Machine-learning estimates, not calculations

When Cl in an interstitial position neighboring a Sn-for-C substitution in 4H-SiC is calculated with estimated DFT-HSE06, the E_bind (positive means attraction) for (Sn_C-Cl_i)• formed from Sn_C× + Cl_i• is 0.36 eV.

We ran ML-predicted DFT-HSE06 on a Ti-for-Hf substitution neighboring a Ta-for-Hf substitution in baddeleyite-type HfO2 (remark: shallow levels aren't counted) and found that its ε(0/−1) − Ev is 4.78 eV.